Surrogate-model predictions

Compound & Functional & Remark & Result \\
\hline
R-3c InF3(0001) on Fm-3m SrCl2(111) & ML-estimated r2SCAN+rVV10 & - & work of interfacial separation 0.4 J m⁻² \\
BiAlO3(11-20) covered by MnIr(112) & ML-estimated r2SCAN+rVV10 & this method failed a lab check: work of separation & work of interfacial separation 2.5 J m⁻² \\
Re(0001) on Ti-ended Ti5Si3(0001) (Mn5Si3 structure) & ML-estimated r2SCAN+rVV10 & this method has passed no lab check, and failed one on pairs that react & work of separation (WoS) 4.1 J m⁻² \\
AlTaO4(010) covered by B(10-11) & ML-estimated r2SCAN+rVV10 & - & work of interfacial separation 2.3 J m⁻² \\
Ir2Si(100) covered by ZrSi(010) & ML-estimated r2SCAN+rVV10 & - & work of interfacial separation 4.4 J m⁻² \\
Na2Te(110) covered by AlB2(10-12) & ML-estimated r2SCAN+rVV10 & this method failed a lab check: work of separation & work of interfacial separation 0.8 J m⁻² \\
TiTe2(0001) covered by TaN(10-11) (P-6m2) & ML-estimated r2SCAN+rVV10 & - & work of interfacial separation 1.9 J m⁻² \\
Pm-3m ThRh3(100) on P43212 Cu2S(101) & ML-estimated r2SCAN+rVV10 & this method failed a lab check: work of separation & work of interfacial separation 3.1 J m⁻² \\
TiW(100) [bcc (100)] covered by NbC(100) & ML-estimated r2SCAN+rVV10 & - & work of interfacial separation 5.1 J m⁻² \\
P63/mmc Ru(10-10) on Cmcm CaTi2O4(010) & ML-estimated r2SCAN+rVV10 & - & work of interfacial separation 3 J m⁻² \\
AuSn4(110) covered by MgAu(110) & ML-estimated r2SCAN+rVV10 & - & work of interfacial separation 1.3 J m⁻² \\
Pca21 HfO2(100) on R-3c IrF3(10-14) & ML-estimated r2SCAN+rVV10 & - & work of interfacial separation 2.5 J m⁻² \\